These calculated values have been blurred a little, so none is exact

[approximate DFT-r2SCAN] GaAs, migration of the beryllium interstitial, doubly positive: energy barrier for three-dimensional migration = 0.72 eV
[approximate DFT-HSE06] GeO2 in P42/mnm, tetragonal, migration of the vanadium interstitial, rutile, doubly positive, unpaired electrons: 3: energy barrier for migration along [0 0 1] = 1.52 eV